Estimated by a model fitted to DFT

Fm-3m Rh2P(100) on Fd-3m ZrW2(111) was studied in ML-estimated r2SCAN+rVV10, where its interfacial work of separation equals 6.11 J m⁻².

V₂C(110) with a Pb(111) overlayer was studied in ML-estimated r2SCAN+rVV10 (remark: this method has passed no lab check, and failed one on pairs that react), where its interfacial work of separation equals 2.24 J m⁻².

Within ML-estimated r2SCAN+rVV10, LaSF(001)/RbErO₂(0001) is found to have an interfacial work of separation of 0.24 J m⁻².

Within ML-estimated r2SCAN+rVV10, Ti₂AlN(0001)/Ti₃AlN(110) is found to have an interfacial work of separation of 4.04 J m⁻².

Within ML-estimated r2SCAN+rVV10, SiO₂(110) (I4̄2d)/ZnAl₂S₄(100) is found to have an interfacial work of separation of 1.88 J m⁻².

Within ML-estimated r2SCAN+rVV10, I41/amd Zr9S2(101) on R-3m RbTmS2(10-14) (remark: this method failed a lab check: work of separation) is found to have an interfacial work of separation of 1.64 J m⁻².

Within ML-estimated r2SCAN+rVV10, Y₂BiO₂(001)/VIr₃(110) is found to have an interfacial work of separation of 3.2 J m⁻².

Nb₂B₃(010)/Na₂O(110) was studied in ML-estimated r2SCAN+rVV10 (remark: this method failed a lab check: work of separation), where its interfacial work of separation equals 1.94 J m⁻².

Within ML-estimated r2SCAN+rVV10, Th(110)/RbHoSe₂(101̄4) (remark: this method failed a lab check: work of separation) is found to have an interfacial work of separation of 1.02 J m⁻².

PdCoO₂(011̄5)/ZrIr₃(111) was studied in ML-estimated r2SCAN+rVV10, where its interfacial work of separation equals 3.04 J m⁻².

Within ML-estimated r2SCAN+rVV10, CuTe(001)/VB(001) is found to have an interfacial work of separation of 1.37 J m⁻².

Within ML-estimated r2SCAN+rVV10, Pt(111)/BaS₃(001) (remark: this method failed a lab check: work of separation) is found to have an interfacial work of separation of 1.45 J m⁻².